Estimated by a model fitted to DFT

ZnO (P6$_3$mc, hexagonal), diffusion of zinc-site copper via zinc vacancies, wurtzite, -1 charge state by surrogate r²SCAN => migration barrier 1.18 eV
Al2O3 (C2/m), P migration by the interstitial mechanism, θ-phase, charge +3 by ML-r²SCAN => migration barrier 1.91 eV